Machine-learning estimates, not calculations

| Crystal | Functional | Remark | Result |
|---|---|---|---|
| ScNi2(111) [Fd-3m]/Ca3BN3(110) [P4/mmm] | ML-predicted r2SCAN+rVV10 | this method failed a lab check: work of separation | ideal work of separation (W_sep) 2.09 J/m² |
| FeCo(110) [Pm-3m]/LaCu2(10-11) [P6/mmm] | ML-predicted r2SCAN+rVV10 | - | ideal work of separation (W_sep) 3.01 J/m² |
| CuCrO2(1-102) [R-3m]/KO(010) [Cmce] | ML-predicted r2SCAN+rVV10 | - | ideal work of separation (W_sep) 0.52 J/m² |
| Cu(001) on a BaO-terminated BaTiO3(001) substrate | ML-predicted r2SCAN+rVV10 | this method failed a lab check: a work of adhesion's change between two substrates | separation work 0.68 J/m² |
| ZrGe2(010) [Cmcm]/GaSb(100) [F-43m] | ML-predicted r2SCAN+rVV10 | this method failed a lab check: work of separation | ideal work of separation (W_sep) 1.81 J/m² |
| P63/mmc Tm(0001) on F-43m TaRuSb(110) | ML-predicted r2SCAN+rVV10 | this method failed a lab check: work of separation | ideal work of separation (W_sep) 3.42 J/m² |
| ZrRu(110) [Pm-3m]/TiO2(101) [P42/mnm] | ML-predicted r2SCAN+rVV10 | this method failed a lab check: work of separation | ideal work of separation (W_sep) 2.69 J/m² |
| Al(111) on HfO2(210) (polar orthorhombic hafnia structure) | ML-predicted r2SCAN+rVV10 | this method failed a lab check: a work of adhesion's change between two substrates | separation work 1.27 J/m² |
| TlAgTe(100) [Pnma]/RbHoS2(0001) [R-3m] | ML-predicted r2SCAN+rVV10 | - | ideal work of separation (W_sep) 0.56 J/m² |
| Rh(001) on a LaOBr(001) substrate | ML-predicted r2SCAN+rVV10 | this method failed a lab check: a work of adhesion's change between two substrates | separation work 0.79 J/m² |
| KPrO2(10-14) [R-3m]/BaMg2P2(0001) [P-3m1] | ML-predicted r2SCAN+rVV10 | - | ideal work of separation (W_sep) 0.85 J/m² |
| PtCoO2(0001) [R-3m]/K2PtS2(001) [Immm] | ML-predicted r2SCAN+rVV10 | this method failed a lab check: work of separation | ideal work of separation (W_sep) 1.32 J/m² |
| Cu(100) [Fm-3m]/Ta4N5(001) [I4/m] | ML-predicted r2SCAN+rVV10 | - | ideal work of separation (W_sep) 2.06 J/m² |
| PtGe2(110) [Pnnm]/ZrTe2(0001) [P-3m1] | ML-predicted r2SCAN+rVV10 | - | ideal work of separation (W_sep) 0.38 J/m² |
| Pm-3n Nb3Sn(111) on P63mc ZnS(0001)A [4H polytype] | ML-predicted r2SCAN+rVV10 | this method failed a lab check: work of separation | ideal work of separation (W_sep) 2.5 J/m² |
| MgSiN2(100) [Pna21]/CuGaS2(101) [I-42d] | ML-predicted r2SCAN+rVV10 | - | ideal work of separation (W_sep) 1.42 J/m² |